The ML-estimated Debye temperature of SiMoP is close to 627 K.
Recall that the ML-estimated Debye temperature of LaRb3Se4 is 166 K.
The ML-estimated Debye temperature characteristic of Pd20Ir2O is 280 kelvins.
ML-estimated θ_D of Pd6Nb3Al4Y3La3 is 310 K at RT.